Compound	Symmetry	Method	Absorption coefficient at 589 nm from direct transitions [per μm]
BaSn2S3	P-3m1	ML-r2SCAN+rVV10 shifted to the HSE06 gap	7.6
Na2Rh2HfS6	C2/m	ML-r2SCAN shifted to the HSE06 gap	0.0
Rb3BiO3	P-1	ML-r2SCAN shifted to the HSE06 gap	0.0
Ag2BeSnTe3S	Cm	ML-r2SCAN+rVV10 shifted to the HSE06 gap	15.2
Ga2BeSiSe4	I-42m	ML-r2SCAN shifted to the HSE06 gap	2.1
La2CuAgGe4S12	P1	ML-r2SCAN+rVV10 shifted to the HSE06 gap	0.0
Rb3Mn2O4	Cmcm	ML-r2SCAN shifted to the HSE06 gap	0.0
Tl2Cu2NpSe4	C2/m	ML-r2SCAN shifted to the HSE06 gap	10.3
Na2AgYBr6	P-1	ML-r2SCAN+rVV10 shifted to the HSE06 gap	0.0
CaS2O2(PO4)2	Fddd	ML-r2SCAN+U shifted to the HSE06 gap	0.0
K3Ce3US8	C2/c	ML-r2SCAN+rVV10 shifted to the HSE06 gap	0.0
ordered GaTe0.5S0.5	Pmmn	ML-r2SCAN+rVV10 shifted to the HSE06 gap	2.8
Sc2Zn4GaRhO10	P312	ML-r2SCAN shifted to the HSE06 gap	0.0
Cs2KAlF6	P2/c	ML-r2SCAN shifted to the HSE06 gap	0.0
Li2EuGeSeS3	Cm	ML-r2SCAN shifted to the HSE06 gap	0.5
Cs4LiGd8Cu3Te4S12	P21/c	ML-r2SCAN+rVV10 shifted to the HSE06 gap	0.7
Li2Mg3Si2	R3m	ML-r2SCAN shifted to the HSE06 gap	12.2
Ca2OS	Cmc21	ML-r2SCAN+rVV10 shifted to the HSE06 gap	0.0
LiInS2 (lithium thioindate)	I-42d	ML-r2SCAN shifted to the HSE06 gap	0.0
InSe2O5F	C2221	ML-r2SCAN shifted to the HSE06 gap	0.0
Cs2Th2FeS6	C2/m	ML-r2SCAN+rVV10 shifted to the HSE06 gap	0.0
K2PtH4	I4/mmm	ML-r2SCAN shifted to the HSE06 gap	0.0
SrBi2Se4	R-3	ML-r2SCAN shifted to the HSE06 gap + spin-orbit coupling	26.4
Sr4Mn3O7(AlO3)	Amm2	ML-r2SCAN+U shifted to the HSE06 gap	0.1